Crystal	Space group	Theory	CBM effective mass [m_e]
F5 Rb1 Sn1	P2, #3	ML-r2SCAN meta-GGA	0.8
Cs2RbMn2Br7	I4/mmm	ML-r2SCAN+U+rVV10	0.5